Surrogate-model predictions

Interstitial Al complexed with interstitial Be in aluminium nitride (AlN) was studied in surrogate HSE06 (remark: shallow levels aren't counted), where its (2+/+) double donor level above the valence band equals 3.58 eV.

Within estimated HSE06, Sr on Ga's site next to Y on Ga's site in beta-Ga2O3 in C2/m (remark: shallow levels aren't counted) is found to have a (+/0) donor level above the valence band of 0.66 eV.

C incorporated on the N sublattice complexed with Ca incorporated on the Ga sublattice in gallium mononitride (GaN) was studied in estimated HSE06 (remark: shallow levels aren't counted), where its (-/2-) double acceptor level above the valence band equals 2.37 eV.

Within ML-HSE06, Ti incorporated on the C sublattice complexed with interstitial C in 4H-carborundum in P6_3mc, #186 (remark: shallow levels aren't counted) is found to have a (0/-) acceptor level above the valence band of 2.52 eV.

Lu incorporated on the W sublattice complexed with Ta incorporated on the W sublattice in 2H-tungsten(IV) selenide was studied in ML-predicted HSE06 (remark: shallow levels aren't counted), where its (+/0) donor level above the valence band equals 0.06 eV.

F incorporated on the O sublattice complexed with interstitial Li in monoclinic hafnium dioxide in P2_1/c, #14 was studied in surrogate HSE06 (remark: shallow levels aren't counted), where its (0/2-) transition level above the valence band equals 5.61 eV.

Within ML-HSE06, Al at a substitutional site complexed with Zn at a substitutional site in elemental silicon (Si) (remark: shallow levels aren't counted) is found to have a (0/-) acceptor level above the valence band of 0.28 eV.

Mg incorporated on the Si sublattice complexed with interstitial Be in low quartz (silicon(IV) oxide) was studied in ML-predicted HSE06 (remark: shallow levels aren't counted), where its (2+/+) double donor level above the valence band equals 0.41 eV.

La on Zr's site next to Te on O's site in HfZrO4 in Pc (an ordered alloy) was studied in estimated HSE06 (remark: shallow levels aren't counted), where its (5+/3+) transition level above the valence band equals 1.04 eV.

An O-site vacancy complexed with interstitial Li in theta-aluminium oxide was studied in ML-estimated HSE06 (remark: shallow levels aren't counted), where its (+/0) donor level above the valence band equals 5.39 eV.

Within surrogate HSE06, interstitial Ge complexed with interstitial Mn in quartz-type germanium oxide (remark: shallow levels aren't counted) is found to have a (2+/+) double donor level above the valence band of 2.57 eV.

As incorporated on the Si sublattice complexed with Re incorporated on the Si sublattice in tetragonal hafnium(IV) silicate (HfSiO4) in I4_1/amd, #141 was studied in estimated HSE06 (remark: shallow levels aren't counted), where its (+/0) donor level above the valence band equals 4.11 eV.